compound & method & remark & result \\
\hline
a-ScSiO$_{x}$ (Sc:Si = 63:37) & ML-r²SCAN & a learned potential made the glass & formation energy per atom (ΔE$_{f}$) -3.37 eV/atom \\
a-Si-B-O-N (cation ratio Si:B = 93:7, N/(N+O) = 0.37) & ML-r²SCAN with HSE06's shift & a learned potential made the glass; this method failed a lab check & estimated Tauc gap energy E$_{T}$ 5.30 eV \\